Surrogate-model predictions

1. hexagonal Y5Ge3(0001) on a tetragonal Ta2Ni(110) substrate: ML-predicted r²SCAN+rVV10 interface separation energy 3.64 J/m^2
2. P-62m Pt2Ge(11-21) on I4/mmm TiGa3(101): ML-predicted r²SCAN+rVV10 interface separation energy 3.09 J/m^2
3. cubic TmMg(100) on a fcc Rh(100) substrate: ML-predicted r²SCAN+rVV10 interface separation energy 4.79 J/m^2
4. cubic Mo3Ge(100) on a tetragonal Ba2PbO4(001) substrate: ML-predicted r²SCAN+rVV10 (remark: this method failed a lab check: work of separation) interface separation energy 2.5 J/m^2